Estimated by a model fitted to DFT

| formula | functional | remark | ideal work of separation [J m-2] |
|---|---|---|---|
| copper(110) [Fm-3m]/MgPd(100) [Pm-3m] | surrogate r2SCAN+rVV10 | - | 3.03 |
| ZrW2(111) [Fd-3m]/erbium(0001) [P6_3/mmc] | surrogate r2SCAN+rVV10 | - | 3.96 |
| titanium disilicide (010) [Cmcm]/yttrium fluorosulfide (10-10) [P6_3/mmc] | surrogate r2SCAN+rVV10 | this method failed a lab check: work of separation | 1.1 |
| barium calcium tungstate (101) [I4/m]/lanthanum yttrium oxide (110) [Pnma] | surrogate r2SCAN+rVV10 | - | 2.08 |
| manganese antimonide (10-10) [P6_3/mmc]/zinc sulfide (10-10) [P6_3mc] [4H polytype] | surrogate r2SCAN+rVV10 | this method failed a lab check: work of separation | 0.51 |
| chromium tetraboride (001) [Pnnm]/boron subphosphide (10-11) [R-3m] | surrogate r2SCAN+rVV10 | this method failed a lab check: work of separation | 3.62 |
| titanium trialuminide (112) [I4/mmm]/niobium diantimonide (20-1) [C2/m] | surrogate r2SCAN+rVV10 | - | 1.89 |
| TmMg(100) [Pm-3m]/diiridium phosphide (100) [Fm-3m] | surrogate r2SCAN+rVV10 | - | 5.24 |
| niobium iron antimonide (110) [F-43m]/cesium chloride (100) [Pm-3m] | surrogate r2SCAN+rVV10 | - | 0.91 |
| carbon(100) [Fd-3m]/indium nitride (10-10) [P6_3mc] | surrogate r2SCAN+rVV10 | - | 2.89 |
| titanium(0001) [P6_3/mmc]/Y5Si3(10-10) [P6_3/mcm] | surrogate r2SCAN+rVV10 | - | 3.22 |
| CuAu(101) on Si-ended CoSi(111) (FeSi structure) | surrogate r2SCAN+rVV10 | this method has passed no lab check, and failed one on pairs that react | 2.9 |
| titanium monosilicide (210) [Pnma]/hafnium germanate (001) [I4_1/a] | surrogate r2SCAN+rVV10 | this method failed a lab check: work of separation | 1.41 |
| BaAg2(112) [Imma]/TmIn3(110) [Pm-3m] | surrogate r2SCAN+rVV10 | - | 1.62 |
| beryllium sulfide (110) [F-43m]/thorium(IV) nitride (0001) [R-3m] | surrogate r2SCAN+rVV10 | - | 1.21 |
| Ba2PdF6(100) [Cmce]/iron trigallide (001) [P4_2/mnm] | surrogate r2SCAN+rVV10 | - | 0.94 |
| P63/mmc Mg(0001) on Pmn21 Cu2HgSiSe4(010) | surrogate r2SCAN+rVV10 | this method failed a lab check: work of separation | 0.64 |
| copper niobium selenide (100) [P-43m]/NdSF(001) [P4/nmm] | surrogate r2SCAN+rVV10 | - | 0.82 |
| copper dialuminide (110) [I4/mcm]/CaO2H2(0001) [P-3m1] | surrogate r2SCAN+rVV10 | this method failed a lab check: work of separation | 0.77 |
| FeNi3(110) [Pm-3m]/praseodymium nitride (100) [Fm-3m] | surrogate r2SCAN+rVV10 | this method failed a lab check: work of separation | 2.52 |
| Pm-3n Nb3Te(100) on I4/mmm NbGa3(112) | surrogate r2SCAN+rVV10 | - | 3.45 |
| I41/amd WB(001) on P43212 Y2Ge2O7(001) | surrogate r2SCAN+rVV10 | this method failed a lab check: work of separation | 1.29 |
| aluminum arsenide (111)A [F-43m]/RbLuSe2(0001) [R-3m] | surrogate r2SCAN+rVV10 | - | 0.32 |
| pentavanadium trisilicide (110) [I4/mcm]/dysprosium dihydride (111) [Fm-3m] | surrogate r2SCAN+rVV10 | - | 2.46 |
| dicobalt silicide (001) [Pnma]/ThGe(100) [Fm-3m] | surrogate r2SCAN+rVV10 | - | 2.85 |
| holmium(10-10) [P6_3/mmc]/magnesium sulfide (100) [Fm-3m] | surrogate r2SCAN+rVV10 | this method failed a lab check: work of separation | 1.14 |
| platinum silicide (100) [Pnma]/LaPb3(111) [Pm-3m] | surrogate r2SCAN+rVV10 | - | 2.02 |
| gadolinium aluminate (110) [Pnma]/MgBe2N2(0001) [P-3m1] | surrogate r2SCAN+rVV10 | - | 1.28 |
| gold(100) [Fm-3m]/palladium(110) [Fm-3m] | surrogate r2SCAN+rVV10 | - | 2.99 |
| Pt3Ge(112) [I4/mcm]/TbMg(100) [Pm-3m] | surrogate r2SCAN+rVV10 | - | 4.11 |
| P-6m2 MoC(10-11) on Pnma MgB4(100) | surrogate r2SCAN+rVV10 | this method failed a lab check: work of separation | 3.11 |
| film of palladium(001) on anatase-structured titanium dioxide (001) | surrogate r2SCAN+rVV10 | this method failed a lab check: a work of adhesion's change between two substrates | 1.39 |